trigonal NiLiBi$_{2}$ (P$\bar{3}$m1)
functional: ML-r2SCAN
cohesion energy: 2.8 eV/atom

tetragonal Y$_{3}$MgRu$_{2}$ (P4/mmm)
functional: ML-r2SCAN
cohesion energy: 4.7 eV/atom

orthorhombic Sn$_{2}$RuNpO$_{6}$ (Pnn2)
functional: ML-r2SCAN+rVV10
cohesion energy: 5.6 eV/atom

RbLi2Bi (Pmmn)
functional: ML-r2SCAN+rVV10
cohesion energy: 2.2 eV/atom

monoclinic CsSc$_{10}$Hf$_{4}$S$_{24}$ (P2/m)
functional: ML-r2SCAN+rVV10
cohesion energy: 5.7 eV/atom

tetragonal YCsMo$_{2}$O$_{8}$ (I$\bar{4}$m2)
functional: ML-r2SCAN
cohesion energy: 5.9 eV/atom

orthorhombic Sr$_{2}$NiPdAl$_{4}$ (Amm2)
functional: ML-r2SCAN
cohesion energy: 3.9 eV/atom

orthorhombic Ca$_{4}$V$_{9}$C$_{19}$ (Cmmm)
functional: ML-r2SCAN
cohesion energy: 6.3 eV/atom

monoclinic TmSc$_{3}$Cr$_{3}$S$_{3}$O$_{12}$ (P2$_{1}$/c)
functional: ML-r2SCAN
cohesion energy: 5.9 eV/atom

orthorhombic ZnTeH$_{7}$C$_{9}$O (Fmm2)
functional: ML-r2SCAN+rVV10
cohesion energy: 5.0 eV/atom

monoclinic Sn$_{3}$Zr$_{3}$O$_{10}$Se$_{2}$ (Pc)
functional: ML-r2SCAN
cohesion energy: 5.9 eV/atom

monoclinic Y$_{2}$Sc$_{2}$B$_{2}$P$_{4}$O$_{16}$(OH)$_{2}$ (P2$_{1}$/c)
functional: ML-r2SCAN
cohesion energy: 6.2 eV/atom